Values estimated by a neural network for real and hypothetical materials.

ML-DFT (r2SCAN) run on KSmP4O12(40-1) surface (space group C2/c) (remark: 4f levels left out) finished: E_vac − E_VBM = 7.4 eV
ML-r2SCAN+rVV10 with HSE06 band edges run on Fm-3m CaS (100)/Cmcm Sr2Ta2O7 (010) interface, fit 2 finished: valence band step from Sr2Ta2O7 to CaS = 2.4 eV
ML-DFT (r2SCAN) run on Y3RuAl3 (space group C2/m) finished: intraband plasma frequency = 2.4 eV
ML-r2SCAN+rVV10 run on ordered Mg0.25Cd0.75Te(010) surface (space group Pmn21) finished: surface energy = 0.3 J/m²
ML-r2SCAN+rVV10 with HSE06 band edges run on ordered Cd0.75Zn0.25Te (space group I-42m), Al_Zn defect (remark: further charges may be stable) finished: trap level Et − Ev (+/0) = 1.7 eV
ML-DFT (r2SCAN) run on Pd, dilute Si impurity finished: heat of solution ΔH_sol from the pure element = -1.8 eV
ML-hybrid DFT (HSE06) run on AgSbAs8S27 (space group Fd-3m) finished: predicted band-gap energy = 1.4 eV
ML-DFT (r2SCAN) run on Ba2Ca4Ru2N6O (space group P-3m1) finished: formation energy per atom = -1.0 eV/atom
ML-DFT (r2SCAN) run on Tm on top of InAlP2 (110) finished: interfacial energy σ = -3.0 J/m²
ML-DFT (r2SCAN) run on Cu2Sn5C4 (space group C2) finished: predicted band-gap energy = 0.0 eV
ML-r2SCAN+rVV10 run on V(110) on Zr-ended SrZrO3(101) (orthorhombic perovskite structure) (remark: this method failed a lab check) finished: W_sep = 2.1 J/m²
ML-r2SCAN with HSE06's shift run on 78.8ZrO2–21.2Y2O3 glass (mol%) (remark: a learned potential made the glass; this method failed a lab check) finished: predicted Tauc band gap = 5.2 eV
ML-r2SCAN+rVV10 run on Sr8Be14CuSb16 (space group P63/mmc) finished: G-modulus = 33 GPa
ML-DFT (r2SCAN) run on h-LiMnBO3 finished: bulk elastic modulus = 99 GPa
ML-hybrid DFT (HSE06) run on Rb8BaCu3Ni12F48 (space group P3m1) finished: predicted band-gap energy = 0.0 eV
ML-r2SCAN+rVV10 run on monolayer PtTe2 on Rh(110) finished: unrelaxed work of adhesion = 2.3 J/m²